Crystal; Symmetry; Functional; Predicted bandgap energy [eV]
Ba3Mo2O9; P63/mmc; ML-r2SCAN+U+rVV10; 2.9
Y2Ca2Sr4Ba; No. 160; ML-r2SCAN meta-GGA; 0.0